Estimates, from a fitted model

compound | ML-estimated forbidden gap [electron-volts]
Sr3AsN is 1.21
Na3GeH3O5 [P2_1/c, #14] is 5.02
Li2Se0.2O0.8 is 4.97
BaAs3 is 0.81
RbReS4 is 1.88
LaHCl2 is 6.04
AgHoSnS4 is 1.59
BaV2Nb2O11 is 2.09
In0.93Ga1.07CuS3.5 is 1.96
Mn6Zn5Fe2O20 is 1.53
KZnAsS3 is 2.55
Cs1.8Rb0.2WCl6 is 1.77
KO0.95F0.05 is 3.47
BaCdSiS4 is 3.74
Ba0.99Y0.01GeO3 [P4mm, #99] is 4.46
AsPbS3 is 1.86